Calculated results with some random noise added

1. monoclinic HfO2 (P21/c), F on O's site next to Zr on Hf's site: approximate hybrid DFT (HSE06) complex binding energy for Fermi level at the host's own trapped hole's level (> 0 is attractive) -0.16 eV
2. diamond cubic Si (Fd-3m), Al on Si's site next to Pt on Si's site: approximate hybrid DFT (HSE06) complex binding energy for neutral pair from neutral constituents (> 0 is attractive) 1.5 eV
3. alpha-quartz SiO2 (P3221), Sn on Si's site next to interstitial Cu: approximate hybrid DFT (HSE06) complex binding energy for neutral pair from neutral constituents (> 0 is attractive) 1.8 eV
4. wurtzite GaN (P63mc), Be on Ga's site next to Cd on Ga's site: approximate hybrid DFT (HSE06) complex binding energy for (Be(Ga)-Cd(Ga))^- from Be(Ga)^- + Cd(Ga)^0 (> 0 is attractive) 0.57 eV